Surrogate-model predictions

Task: estimate the estimated r²SCAN+rVV10 result for I4/mmm ZrAl3(101) on P63/m Ti3Se4(10-10).
Answer: work of separation 1.71 J/m2

Task: estimate the estimated r²SCAN+rVV10 result for the bct In(001)/tetragonal HfSiS(001) interface.
Answer: work of separation 0.43 J/m2

Q: What does estimated r²SCAN+rVV10 give for a film of Be(0001) on rock salt-type TaN(110) (remark: this method has passed no lab check, and failed one on pairs that react)?
A: The work of separation is 3.25 J/m2.

Task: estimate the estimated r²SCAN+rVV10 result for the hexagonal Pm(0001)/CrB-type TaB(111) interface.
Answer: work of separation 3.17 J/m2

Task: estimate the estimated r²SCAN+rVV10 result for Ca(001) on B-ended MgB2(0001) (aluminium diboride structure) (remark: this method has passed no lab check, and failed one on pairs that react).
Answer: work of separation 3.44 J/m2

Q: What does estimated r²SCAN+rVV10 give for the tetragonal NbRu(111)/hexagonal SrAs(10-10) interface (remark: this method failed a lab check: work of separation)?
A: The work of separation is 2.37 J/m2.

Q: What does estimated r²SCAN+rVV10 give for the tetragonal TaRu(111)/monoclinic Ni3Sn4(001) interface?
A: The work of separation is 3.43 J/m2.

Task: estimate the estimated r²SCAN+rVV10 result for the tetragonal V3B2(100)/C11b TaNi2(001) interface.
Answer: work of separation 5.26 J/m2

Q: What does estimated r²SCAN+rVV10 give for a film of Cr(110) on β-gallia-type Al2O3(100) (remark: this method failed a lab check: a work of adhesion's change between two substrates)?
A: The work of separation is 0.8 J/m2.

Task: estimate the estimated r²SCAN+rVV10 result for I4/mcm Zr2Ni(101) on P42/mnm IrO2(110).
Answer: work of separation 5.74 J/m2

Q: What does estimated r²SCAN+rVV10 give for the orthorhombic BaZnF4(110)/orthorhombic ScAlN2(100) [wurtzite (11-20)] interface?
A: The work of separation is 1.87 J/m2.

Task: estimate the estimated r²SCAN+rVV10 result for the hexagonal AlN(10-10)/orthorhombic SrCaSn(100) interface.
Answer: work of separation 1.42 J/m2

Q: What does estimated r²SCAN+rVV10 give for a film of Ca(111) on Li3PO4(010) (remark: this method failed a lab check: a work of adhesion's change between two substrates)?
A: The work of separation is 0.59 J/m2.

Q: What does estimated r²SCAN+rVV10 give for a film of Pt(111) on CoSi2(110) (remark: this method has passed no lab check, and failed one on pairs that react)?
A: The work of separation is 4.44 J/m2.

Q: What does estimated r²SCAN+rVV10 give for the α-Ta(110)/rhombohedral AlF3(10-11) interface (remark: this method failed a lab check: work of separation)?
A: The work of separation is 1.18 J/m2.

Task: estimate the estimated r²SCAN+rVV10 result for the cubic HoTl(100)/delafossite PtCoO2(0001) interface.
Answer: work of separation 5.92 J/m2

Q: What does estimated r²SCAN+rVV10 give for the monoclinic Pt3Si(110)/rhombohedral ScCl3(0001) interface (remark: this method failed a lab check: work of separation)?
A: The work of separation is 0.34 J/m2.

Task: estimate the estimated r²SCAN+rVV10 result for the cubic ThN(100)/orthorhombic SrGd2O4(001) interface (remark: this method failed a lab check: work of separation).
Answer: work of separation 1.45 J/m2

Task: estimate the estimated r²SCAN+rVV10 result for the rutile-type IrO2(101)/tetragonal TiAl3(101) interface.
Answer: work of separation 4.9 J/m2

Task: estimate the estimated r²SCAN+rVV10 result for Pm-3m SrHg(100) on Pnma CoB(210).
Answer: work of separation 2.67 J/m2

Task: estimate the estimated r²SCAN+rVV10 result for the hexagonal Zr5Si3(10-10)/tetragonal Pt2Si(112) interface.
Answer: work of separation 4.02 J/m2

Task: estimate the estimated r²SCAN+rVV10 result for the B2 HoHg(110)/cubic PrB6(111) interface.
Answer: work of separation 2.09 J/m2

Q: What does estimated r²SCAN+rVV10 give for the cubic LaRh2(110)/half-Heusler YPtSb(110) interface (remark: this method failed a lab check: work of separation)?
A: The work of separation is 2.44 J/m2.

Q: What does estimated r²SCAN+rVV10 give for the cubic PtSn2(111)/rhombohedral Bi(01-12) interface?
A: The work of separation is 0.76 J/m2.